{"formula": "monoclinic Hf2TiY", "sg": "#12", "xc": "ML-r²SCAN", "estimated bandgap energy [eV]": 0.00}
{"formula": "interface between NbRh3 and Ge(110)", "xc": "ML-r²SCAN", "interfacial energy [J/m^2]": 0.30}
{"formula": "La0.5Y0.5Al0.5In0.5O3/Na0.5Ag0.5NbO3 interface, coherently strained to (001)-oriented KTa0.25Sb0.75O3", "xc": "an ML model of a dielectric-dependent hybrid + SOC", "remark": "this method failed a lab check", "conduction band lineup (Na0.5Ag0.5NbO3 measured from La0.5Y0.5Al0.5In0.5O3) [eV]": -2.94}
{"formula": "monoclinic Be3Cu6Ge3Te3S11", "sg": "#9", "xc": "ML-r²SCAN", "electron effective mass m* [mₑ]": 0.84}
{"formula": "Pm-3m MgPd(110) on Pmc21 AlGaN2(100) [wurtzite (11-20)], fit 2", "xc": "ML-r2SCAN+rVV10 with HSE06 band edges", "remark": "this method failed a lab check", "n-type SBH [eV]": 2.15}
{"formula": "amorphous Y31Hf30Ti21Al18 oxide", "xc": "ML-r2SCAN+rVV10", "remark": "a learned potential made the glass", "formation energy [eV/atom]": -3.63}
{"formula": "tetragonal ScHfB4", "sg": "#119", "xc": "ML-r²SCAN", "estimated bandgap energy [eV]": 0.00}
{"formula": "amorphous Cd18Sb42Te20S20 (at.%)", "xc": "ML-r2SCAN+D3", "remark": "a learned potential made the glass", "formation energy [eV/atom]": -0.23}
{"formula": "monoclinic Y2Ta2C3(11-1) surface", "sg": "#12", "xc": "ML-r²SCAN", "E_surf [J/m^2]": 2.03}
{"formula": "ScPt7", "sg": "Fm-3m", "case": "neutral Sc vacancy, Sc-rich", "xc": "ML-r²SCAN", "formation energy [eV]": 4.74}
{"formula": "hexagonal ThV3Pd9Se14(0001) surface", "sg": "#190", "xc": "ML-r2SCAN+rVV10", "WF [eV]": 5.16}
{"formula": "amorphous SiO2–ZnO (73 mol% SiO2, 27 mol% ZnO)", "xc": "ML-r²SCAN", "remark": "a learned potential made the glass", "zero-frequency dielectric constant": 5.34}